These calculated values have been blurred a little, so none is exact.

The binding energy E_b (neutral pair from neutral constituents, positive = bound) for O on N's site next to Zn on Al's site in wurtzite AlN (P63mc), according to approximate hybrid DFT (HSE06), is 5.31 eV.
Checked the approximate hybrid DFT (HSE06) binding energy E_b (neutral pair from neutral constituents, positive = bound) for Al on Ga's site next to a vacancy of Zn in InGaZnO4 (P2/m, an ordered alloy) (remark: the host may rearrange around Al_Ga–v_Zn(0); Al_Ga–v_Zn can rearrange into a lower defect; the host may rearrange around v_Zn(0)) and got -0.02 eV.
Estimated binding energy E_b (neutral pair from neutral constituents, positive = bound) for a Ta_Hf-C_O pair in monoclinic hafnium oxide (approximate hybrid DFT (HSE06)): about 3.1 eV.
If you need the binding energy E_b (neutral pair from neutral constituents, positive = bound) for a V_As-Ga_As pair in gallium arsenide (remark: Ga_As–v_As can rearrange into a lower defect; v_As can rearrange into a lower defect), approximate hybrid DFT (HSE06) gives about 1.41 eV.
